Values estimated by a neural network for real and hypothetical materials (not simulated directly):

When LaCoSeO6 (P312) is calculated with ML-r2SCAN+U, the absolute value of the hydrostatic piezoelectric charge coefficient is 0.00 pC/N.
When BaMgH4 (Cmc21, #36) is calculated with ML-r2SCAN, the absolute value of the hydrostatic piezoelectric charge coefficient is 7.16 pC/N.
We ran ML-r2SCAN on Cd4OSe2S (I-42m) and found that its absolute value of the hydrostatic piezoelectric charge coefficient is 0.00 pC/N.
When BeGeNP (Cc, #9) is calculated with ML-r2SCAN, the absolute value of the hydrostatic piezoelectric charge coefficient is 0.50 pC/N.
We ran ML-r2SCAN on Cs4Al4Si6Bi2O23 (Cm, #8) and found that its absolute value of the hydrostatic piezoelectric charge coefficient is 3.26 pC/N.
When Cs2Sr2(CO3)3 (I213, #199) is calculated with ML-r2SCAN, the absolute value of the hydrostatic piezoelectric charge coefficient is 0.00 pC/N.
We ran ML-r2SCAN on Zn4As6SN12 (I-43m, #217) and found that its absolute value of the hydrostatic piezoelectric charge coefficient is 0.00 pC/N.
When SAs (P212121, #19) is calculated with ML-r2SCAN+rVV10 and r2SCAN, the absolute value of the hydrostatic piezoelectric charge coefficient is 0.02 pC/N.
When Li2SrSnSe4 (I-42m, #121) is calculated with ML-r2SCAN, the absolute value of the hydrostatic piezoelectric charge coefficient is 0.00 pC/N.
When BaFeOS (P3c1, #158) is calculated with ML-r2SCAN and HSE06, the absolute value of the hydrostatic piezoelectric charge coefficient is 1.47 pC/N.
We ran ML-r2SCAN and PBEsol+U on CdMnSe2 (P3m1, #156) and found that its absolute value of the hydrostatic piezoelectric charge coefficient is 0.45 pC/N.
When MgGaSbS (R3m, #160) is calculated with ML-r2SCAN+rVV10 and r2SCAN, the absolute value of the hydrostatic piezoelectric charge coefficient is 1.16 pC/N.
When Ga7S10 (R32, #155) is calculated with ML-r2SCAN+rVV10 and r2SCAN, the absolute value of the hydrostatic piezoelectric charge coefficient is 0.31 pC/N.
When Na2GeO3 (Cmc21) is calculated with ML-r2SCAN, the absolute value of the hydrostatic piezoelectric charge coefficient is 5.30 pC/N.
We ran ML-r2SCAN+rVV10 and r2SCAN on Na3In3Br4Cl8 (P212121, #19) and found that its absolute value of the hydrostatic piezoelectric charge coefficient is 0.00 pC/N.
We ran ML-r2SCAN and HSE06 on CaRh2O4 (Cmm2) and found that its absolute value of the hydrostatic piezoelectric charge coefficient is 3.49 pC/N.